| formula | space group | functional | modulus of rigidity (G) [GPa] |
|---|---|---|---|
| As1 Bi1 Se3 | P1, #1 | ML-r²SCAN+rVV10 | 10.9 |